Approximate values from a learned model for possibly hypothetical materials.

With ML-r²SCAN+rVV10 with HSE06 band edges, we obtain for N replacing S in ZnS$_{3}$ (P$\bar{4}$2$_{1}$m) (remark: further charges may be stable) a transition level above valence band (0/-1) of 1.24 eV.

Calculations on Sc$_{5}$LaP$_{6}$ (C2/m) with ML-r2SCAN yield a shear modulus of 63 GPa.

With ML-r²SCAN+rVV10, we obtain for the ZnO(11$\bar{2}$0)/Pb(001) interface (remark: this method failed a lab check) a work of separation of 0.66 J/m².

Calculations on non-crystalline 74.2ZnO–25.8B$_{2}$O$_{3}$ (mol%) with ML-r²SCAN+rVV10 (remark: a learned potential made the glass) yield a formation energy of -2.03 eV/atom.